# Output of a DFT surrogate for possibly hypothetical materials (not simulated directly)

[ML-DFT (r2SCAN)] Hf2Ta2Pd (I4/mmm): spectral reflectance R(λ) at 550 nm = 57.6 %